All results below come from a machine-learned surrogate that estimates what the named method would give; none is a calculation or measurement. Some random noise has been added.

Note on Te occupying one Si site at the Si(001) face beneath a layer of amorphous Ga2O3 (remark: an idealized interface; a learned potential made the glass): solute segregation energy (energy with the dopant at its preferred interface site less that with it in the semiconductor) with ML-estimated r2SCAN is -1.3 eV.
ML-estimated r2SCAN | an extra Li atom between lattice sites placed at the LaGe (relaxed from COD 7222537)-on-Si(111) interface (remark: an idealized interface) | segregation energy (minimum dopant energy over interface sites minus its energy within the semiconductor) | -0.1 eV
Within ML-estimated r2SCAN, the segregation energy (minimum dopant energy over interface sites minus its energy within the semiconductor) for the Au interstitial at the interface that Ge(110) forms with Zr3Si2 (remark: an idealized interface) comes to about -1.9 eV.
When Au at an interstitial site in the interfacial region of Nb3Ge/SiGe(110) (remark: an idealized interface) is treated with ML-estimated r2SCAN, the energy of segregation (dopant at the optimal interface site minus dopant in the semiconductor) is -3.1 eV.
Modelling Si occupying one Ge site sitting between the Mo (bcc) film and the Ge(001) surface (remark: an idealized interface) with ML-estimated r2SCAN, one finds that the interface segregation energy is -0.4 eV.
ML-estimated r2SCAN puts the interface segregation energy for interstitial Au in the interfacial region of Ag (fcc)/Ge(110) (remark: an idealized interface) at about -1.7 eV.
If ML-estimated r2SCAN is used for Be on the Si sublattice located at the Si(111)/PtIn2 (relaxed from COD 9009697) boundary (remark: an idealized interface), the resulting segregation energy (negative when the best interface site is more stable than a site inside the semiconductor) is -1.7 eV.
What does ML-estimated r2SCAN give for the segregation energy (best interface site versus semiconductor bulk, negative values favour pile-up) of the In-on-Si substitution at the interface that Si(111) forms with VIr (remark: an idealized interface)? -1.2 eV.
Our ML-estimated r2SCAN estimate of the segregation energy (dopant energy at the best interface site minus that inside the semiconductor) for B on a host lattice site at the Sr5Ge3/Si(110) interface (remark: an idealized interface) is about -0.3 eV.
Evaluating the dopant segregation energy (positive if the dopant prefers the semiconductor interior to every interface site) for As at a site normally held by Si at the boundary between SiGe(001) and a film of Hf (remark: an idealized interface) with ML-estimated r2SCAN gives -0.9 eV.
The value we adopt for the ML-estimated r2SCAN interfacial dopant segregation energy of a single Zn interstitial at the interface of Ge(001) with an overlayer of amorphous PrYO3 (remark: an idealized interface; a learned potential made the glass) is -1.0 eV.
System: an interstitial Hf atom at the plane of contact between La (fcc) and Si(111) (remark: an idealized interface); functional: ML-estimated r2SCAN; interface segregation energy (referenced to the dopant inside the semiconductor, negative if the best interface site attracts it): -1.8 eV.
Entry for the ErSi/Ge(001) heterointerface hosting the S_i defect (remark: an idealized interface): ML-estimated r2SCAN segregation energy (minimum dopant energy over interface sites minus its energy within the semiconductor) = -2.7 eV.
The ML-estimated r2SCAN number for the bulk-to-interface transfer energy (dopant energy at the best interface site minus that in the semiconductor) of the S_i defect sitting between the NiGe film and the Si(111) surface (remark: an idealized interface) is -1.16 eV.
For reference, the ML-estimated r2SCAN solute segregation energy (energy with the dopant at its preferred interface site less that with it in the semiconductor) for an interface between amorphous Zr0.9Al0.1O1.95 and Si(001) containing Sb on a host lattice site (remark: an idealized interface; a learned potential made the glass) is -0.6 eV.
The entry for substitutional Mg on the Si site placed at the amorphous In0.8Nb0.2O1.7-on-Si(001) interface (remark: an idealized interface; a learned potential made the glass) records the ML-estimated r2SCAN dopant segregation energy as about -0.5 eV.
Modelling BaSi6 on Si(001) with a single F interstitial at the interface (remark: an idealized interface) with ML-estimated r2SCAN, one finds that the interfacial dopant segregation energy is about -3.0 eV.
